## HgGa4As4Se (space group R3m), interstitial H
ML-hybrid DFT (HSE06) results
remark: further charges may be stable
(0/+) donor level above the valence band: 0.93 eV

## CoGaMgO4 (space group P4_122)
ML-DFT (r2SCAN) results
bulk modulus B: 203 GPa